Al0.75Ga0.25As0.5P0.5/Si0.6875Ge0.3125 interface, pseudomorphic on GaAs(110) by ML-HSE06 with spin–orbit coupling (remark: this method failed a lab check) → barrier height for electrons going from Al0.75Ga0.25As0.5P0.5 to Si0.6875Ge0.3125 -0.26 eV
Hg0.3125Zn0.4375Mg0.25S/Al0.4375Ga0.5625As0.25Sb0.75 on GaAs(110) by ML-HSE06 with spin–orbit coupling (remark: this method failed a lab check) → barrier height for electrons going from Hg0.3125Zn0.4375Mg0.25S to Al0.4375Ga0.5625As0.25Sb0.75 0.46 eV
indium phosphide/Al0.3125Ga0.6875As0.8125Sb0.1875 interface, pseudomorphic on GaAs(001) by ML-HSE06 with spin–orbit coupling (remark: this method failed a lab check) → barrier height for electrons going from InP to Al0.3125Ga0.6875As0.8125Sb0.1875 0.44 eV
In0.875Ga0.125P/In0.4375Al0.5625As interface, pseudomorphic on InP(001) by ML-HSE06 with spin–orbit coupling (remark: this method failed a lab check) → barrier height for electrons going from In0.875Ga0.125P to In0.4375Al0.5625As 0.29 eV